Machine-learning estimates, not calculations

{"compound": "P42/mnm IrO2(100) on Cmcm FeAl6(100)", "method": "ML-predicted r2SCAN+rVV10", "ideal work of separation (W_sep) [J m⁻²]": 4.7}
{"compound": "tetragonal SrMoO4(001) grown on scheelite-type CaZnF4(001)", "method": "ML-predicted r2SCAN+rVV10", "ideal work of separation (W_sep) [J m⁻²]": 1.1}
{"compound": "orthorhombic Hf3AlN(010) grown on tetragonal ScVO4(101)", "method": "ML-predicted r2SCAN+rVV10", "remark": "this method failed a lab check: work of separation", "ideal work of separation (W_sep) [J m⁻²]": 3.2}
{"compound": "monoclinic Co2Al9(011) grown on CsCl-type NdZn(110)", "method": "ML-predicted r2SCAN+rVV10", "ideal work of separation (W_sep) [J m⁻²]": 2.4}
{"compound": "IrO2(100)/Be(0001) interface", "method": "ML-predicted r2SCAN+rVV10", "remark": "this method has passed no lab check, and failed one on pairs that react", "separation work [J m⁻²]": 5.2}
{"compound": "orthorhombic SrN6(011) grown on cubic Mg2Sn(110)", "method": "ML-predicted r2SCAN+rVV10", "ideal work of separation (W_sep) [J m⁻²]": 0.6}
{"compound": "Y2Si2O7(111)/TiAl(101) interface", "method": "ML-predicted r2SCAN+rVV10", "remark": "this method failed a lab check: a work of adhesion's change between two substrates", "separation work [J m⁻²]": 1.3}
{"compound": "Pnnm RuP2(101) on I-42m Cu2CdGeTe4(001)", "method": "ML-predicted r2SCAN+rVV10", "ideal work of separation (W_sep) [J m⁻²]": 1.4}
{"compound": "cubic CoSi2(110) grown on cubic KCl(110)", "method": "ML-predicted r2SCAN+rVV10", "remark": "this method failed a lab check: work of separation", "ideal work of separation (W_sep) [J m⁻²]": 0.4}
{"compound": "PtSi(210)/CuZn(110) interface", "method": "ML-predicted r2SCAN+rVV10", "remark": "this method has passed no lab check, and failed one on pairs that react", "separation work [J m⁻²]": 2.4}
{"compound": "tetragonal Nb5Se4(110) grown on monoclinic LaVO4(010)", "method": "ML-predicted r2SCAN+rVV10", "remark": "this method failed a lab check: work of separation", "ideal work of separation (W_sep) [J m⁻²]": 1}
{"compound": "fcc Pd(100) grown on rock-salt KI(110)", "method": "ML-predicted r2SCAN+rVV10", "remark": "this method failed a lab check: work of separation", "ideal work of separation (W_sep) [J m⁻²]": 0.8}